## Y2B4C [Pbam]
ML-r²SCAN results
interband part of Im ε(ω) at a photon energy of 5 eV: 7.25

## Al6Zn6Ag4Au3 [P-3m1]
ML-r²SCAN results
interband part of Im ε(ω) at a photon energy of 5 eV: 3.16

## ordered LaAl2In1.5Ga0.5 [P-4m2]
ML-r²SCAN results
interband part of Im ε(ω) at a photon energy of 5 eV: 5.61

## CrPt6In [P4/mmm]
ML-r²SCAN results
interband part of Im ε(ω) at a photon energy of 5 eV: 6.27

## La3Zn2Ga3 [Cmcm]
ML-r²SCAN results
interband part of Im ε(ω) at a photon energy of 5 eV: 8.00

## HfNbSi2P2 [P4mm]
ML-r²SCAN results
interband part of Im ε(ω) at a photon energy of 5 eV: 17.4

## Ca2Ir3P4 [Fmmm]
ML-r²SCAN results
interband part of Im ε(ω) at a photon energy of 5 eV: 9.6

## La5Mg5Nb2In8 [C2/m]
ML-r²SCAN results
interband part of Im ε(ω) at a photon energy of 5 eV: 6.64

## ScZrCu [Fmmm]
ML-r²SCAN results
interband part of Im ε(ω) at a photon energy of 5 eV: 6.69

## BaCdSiNiAg [R-3m]
ML-r²SCAN results
interband part of Im ε(ω) at a photon energy of 5 eV: 5.12

## ordered Ca0.5Ba0.5Pd2Zn [P-6m2]
ML-r²SCAN results
interband part of Im ε(ω) at a photon energy of 5 eV: 3.87

## Y4MnNS2 [P-3m1]
ML-r²SCAN results
interband part of Im ε(ω) at a photon energy of 5 eV: 5.46